According to ML-DFT-r2SCAN, the (210) surface of Ba5P4 in Pnma (from the bulk band edges) has an ionization potential of 2.93 eV.

At the ML-DFT-r2SCAN level, the (11-20) hexagonal WCo3 surface in P6_3/mmc, #194 shows an E_ads(F) from r2SCAN of -1.48 eV.

According to ML-HSE06, on the structure from r2SCAN+U, triclinic NbAlMoO6 in P1, #1 has an electronic part of the relative permittivity (εel) of 5.44.

According to ML-DFT-r2SCAN, a dilute V dopant in cubic Ag in Fm-3m, #225 has a solution energy referenced to the solute's elemental chemical potential of 1.01 eV.

At the ML-DFT-HSE06 level, monoclinic CsGaSe2 in C2/c, #15 shows an estimated Eg of 3.33 eV.

At the ML-DFT-HSE06 level, the (10-17) surface of MgInSbTe in R3m (from the bulk band edges) shows an ionization potential of 5.23 eV.

At the ML-DFT-r2SCAN level, the Sc3RuC4/β-Ga2O3(-201) interface shows a γ_int of -3.66 J m⁻².

According to ML-DFT-r2SCAN, the (151) orthorhombic Ta3V4B2 surface in Cmmm, #65 has a workfunction of 4.05 eV.

At the ML-DFT-HSE06 level, a cerium dopant on a calcium site in orthorhombic CaSnS2 in Pmn2_1, #31 (remark: further charges may be stable) shows a charge-state transition level (1+/0) referenced to the VBM of 0.88 eV.

According to ML-DFT-HSE06, monoclinic CaTi6SnF24 in C2, #5 has an estimated Eg of 2.73 eV.

According to ML-DFT-HSE06, nitrogen on the iodine site in monoclinic C14H10IN in Cc, #9 (remark: further charges may be stable) has a charge-state transition level (1+/0) referenced to the VBM of 0.25 eV.

According to ML-DFT-r2SCAN, monoclinic Ag2Zn2SiO5 in Pc, #7 has an estimated Eg of 0.76 eV.

According to ML-HSE06 with spin–orbit coupling, the In0.4375Ga0.5625As–In0.6875Al0.3125As0.75Sb0.25 heterointerface (substrate: AlSb(001)) (remark: this method failed a lab check) has a valence-band edge of the first layer above that of the second layer of 0.11 eV.

At the ML-DFT-r2SCAN level, glassy Ge0.56Si0.25Se0.19 (remark: a learned potential made the glass) shows a zero-frequency dielectric constant of 17.9.

At the ML-DFT-r2SCAN level, hexagonal PbB12O19 in P6_3mc, #186 shows a valence-band hole effective mass of 4.8 mₑ.

At the ML-r2SCAN+U level, monoclinic Mn7V5Sb14O54 in P2_1, #4 shows an effective mass of electrons of 4.8 mₑ.

According to ML-DFT-r2SCAN, the neutral silicon vacancy in triclinic Si15B41 in P1, #1 (at the Si-rich extreme) has an E_f of 2.39 eV.

According to ML-DFT-r2SCAN, a dilute Ag dopant in hexagonal Hf in P6_3/mmc, #194 has a solution energy referenced to the solute's elemental chemical potential of 0.45 eV.

At the ML-r2SCAN+rVV10 level, a film of P4_2/mnm RuO2(100) on P6_3/mmc AuSn(10-10) (remark: this method failed a lab check) shows an interface separation energy of 1.33 J m⁻².

At the ML-r2SCAN+rVV10 level, monoclinic C21H16O3 in P2_1, #4 shows an estimated Eg of 2.66 eV.

At the ML-DFT-r2SCAN level, monoclinic La2AuSi in C2/m, #12 shows a free-carrier plasma frequency of 2.28 eV.

According to ML-r2SCAN+rVV10, tetragonal Cs3PaS8 in I-42m, #121 has an effective mass of electrons of 13.9 mₑ.

At the ML-DFT-r2SCAN level, Pr2O2Te in I4/mmm (at 300 K) shows an isotopically pure κph of 7.7 W/(m·K).

At the ML-HSE06 with spin–orbit coupling level, Al0.5625Ga0.4375P0.6875Sb0.3125/GaAs0.4375Sb0.5625 on AlAs0.4375Sb0.5625(001) (remark: this method failed a lab check) shows a conduction-band edge of the second layer above that of the first layer of -0.07 eV.